Estimates from a network trained on simulations for real and hypothetical materials (not first-principles results)

ML-HSE run on Cu2S3SiTeZn (P1, No. 1), sulfur self-interstitial (remark: further charges may be stable) finished: transition level above valence band (+1/0) = 0.27 eV
ML-r²SCAN on a learned potential's paths run on Ag3GeS4 (Pmn21, No. 31), silver vacancy hopping, ion charge: 1, path: the easiest finished: migration barrier = 0.39 eV